Values estimated by a neural network for materials that may not exist.

Within ML-PBEsol + SOC, tetragonal Al3 Ca1 Ga1 Rh1 Te1 in P4mm, No. 99 is found to have a bulk resistivity at room temperature of 25 micro-ohm cm. The (110) surface of Ag2AlGaTe4 in I-42m (from the bulk band edges) was studied in ML-r2SCAN+rVV10, where its ionization potential (IP) equals 5.2 eV. A (10-10) slab of hexagonal Rh2 Sb1 Te1 in P-6m2, No. 187 was studied in ML-r2SCAN+rVV10, where its surface energy γ equals 1.1 J/m^2. Within an ML model of a dielectric-dependent hybrid + SOC, the interface of KNbO3 with Ba0.5Sr0.5TiO3, (001) orientation, at the in-plane lattice constant of PbGeO3 (remark: this method failed a lab check) is found to have a valence band offset Ev(first layer) − Ev(second layer) of -0.3 eV. A Sr antisite on the Mg site in rhombohedral C4 Mg3 O12 Sr1 in R32, No. 155 was studied in ML-r2SCAN with HSE06 band edges (remark: further charges may be stable), where its ε(+/0) − Ev equals 1.2 eV. HfSc2Ba3 in P-3m1 was studied in ML-r2SCAN meta-GGA, where its bulk resistivity at room temperature equals 135 micro-ohm cm. Sb diffusion via vacancies in tetragonal I1 Lu1 O4 Sb2 in P4/mmm, No. 123 (ion charge: 1, path: the easiest) was studied in ML-r2SCAN on a learned potential's paths, where its diffusion energy barrier equals 2.1 eV. triclinic Ba1 Bi1 Ca1 O6 Sb1 in P-1, No. 2 was studied in ML-r2SCAN meta-GGA, where its shear modulus G equals 57 GPa.